Surrogate-model predictions for known or invented materials (not first-principles results).

monoclinic tungsten(VI) oxide (Pc, #7), (010) surface plane, from the bulk band edges by ML-r2SCAN+rVV10 => ionization energy 8.75 eV